Learned estimates of DFT results for real and hypothetical materials (not calculations).

At the ML-r2SCAN level, a (110) slab of Ti2TaW (Fm-3m) shows a work function of 4.55 eV.
According to ML-r²SCAN+rVV10, the (012) surface of Mn2In10Cu3Si5S10 (P21/m) has an ionization energy of 4.72 eV.
At the ML-r²SCAN+rVV10 level, C6H10N3O11As2Tb (C2/c) shows a shear modulus of 14.5 GPa.
At the ML-r²SCAN+rVV10 level, Ba5SrO6 (C2/m) shows a formation energy of -2.87 eV/atom.